1. Cs3UO3F3 (R3): ML-r²SCAN splitting of the top two valence bands 0.160 eV
2. Ta4NbRu (P4/mmm): ML-r²SCAN R(550 nm) 58.5 %
3. Mn4GdPO8 (Cmmm): ML-r²SCAN shifted to the HSE06 gap long-wavelength refractive index 1.99
4. P3N5 (Imm2): ML-r²SCAN+rVV10 C11 478 GPa
5. TiGaCo2Si4 (I4/mmm): ML-r²SCAN smallest eigenvalue of the unscreened plasma frequency tensor 2.29 eV
6. Sr3In8Zr3 (Immm): ML-r²SCAN imaginary dielectric function ε_2(633 nm) 22.2
7. Sr2CoAs (P21/m): ML-r²SCAN highest magnetic moment on any atom 1.80 μB
8. Zn3Hg2Ni (P-3m1): ML-r²SCAN Fermi-level density of states 0.300 per eV per atom